Source of all values: a machine-learned model estimating the named method's output, not calculations or measurements. Some random noise has been added.

Density functional theory with ML-r2SCAN puts the relaxed film-substrate work of separation for the Cu(111)/Al₂O₃(0001) (corundum type) interface after the addition of a sheet density of 5.1e14 O atoms per cm² (remark: not checked against measurements) at about 1.0 J m⁻².
The ML-r2SCAN data give the interfacial segregation energy (energy at the preferred interface site, taking the semiconductor interior as zero) for the C-on-Si substitution sitting between the Ni₅Ga₃ film and the Si(111) surface (remark: an idealized interface) as -0.3 eV.
Our ML-HSE06 estimate of the binding energy (energy released on pairing) for neutral defects for Zn substituting for Si neighboring an interstitial H atom (Zn$_{\mathrm{Si}}$–H$_{\mathrm{i}}$) in zinc-blende Si$_{0.5}$Ge$_{0.5}$ (chemically ordered alloy) is about 1.8 eV.
Within ML-r2SCAN+rVV10, the relaxed separation energy per unit area for rock salt-type VC(001) covered first with N at a dose of 4.1e14 cm^-2 and then with In(101) (remark: this method has passed no lab check, and failed one on pairs that react) comes to 1.1 J m⁻².
When oxygen-site sulfur paired with silicon-site titanium (S<sub>O</sub>–Ti<sub>Si</sub>) in sinoite (N<sub>2</sub>OSi<sub>2</sub>) is treated with ML-HSE06, the E<sub>b</sub> for neutral defects (positive means attraction) is 1.2 eV.
For a defect pair of indium substituting for aluminum and copper at an interstitial site (In_Al–Cu_i) in rhombohedral perovskite lanthanum aluminium oxide, the ML-HSE06 association energy (positive if bound) for neutral pair from neutral constituents is about 0.9 eV.
With ML-r2SCAN+rVV10, the relaxed separation work (lower of the values for leaving the impurity on the film or on the substrate) for a layer of W(110) on a substrate of rock salt-type MgO(110) with S at a coverage of 0.95 ML sandwiched between them (remark: this method failed a lab check: a work of adhesion's change between two substrates) is 0.65 J m⁻².
We report the ML-r2SCAN segregation energy (energy change on moving the dopant from inside the semiconductor to its most stable interface site) for a single Nb interstitial at the interface between a-Zr₀.₉Y₀.₁O₁.₉₅ and Si(001) (remark: an idealized interface; a learned potential made the glass) as -0.12 eV.
For H on O's site next to Sb on O's site in wurtzite ZnO (P63mc), the E_bind for neutral defects (> 0 is attractive) at the ML-HSE06 level of theory is 0.73 eV.
The binding energy (neutral pair from neutral constituents, > 0 is attractive) for Bi on Si's site next to Ru on Si's site in diamond cubic Si (Fd-3m), according to ML-HSE06, is 1.61 eV.
The ML-HSE06 result for the interstitial detachment energy (cost of moving the added interstitial far from the cluster, all species neutral) of the complex formed when one Na atom in an interstitial position joins a dopant-vacancy complex of composition TeV in diamond cubic silicon (Fd-3m) is about 1.98 eV.
In the ML-HSE06 description of the zinc-silver pair (Zn_{Mg}–Ag_{i}) in B1 magnesium oxide, the Eb (neutral pair from neutral constituents, energy cost of separating the pair) is about 1.84 eV.
Density functional theory with ML-HSE06 puts the interstitial binding energy (relative to the existing neutral cluster and a distant neutral interstitial, positive if bound) for Ru at an interstitial site bound to a complex of one vacancy and two B on adjoining lattice sites in α-Ge at 4.5 eV.
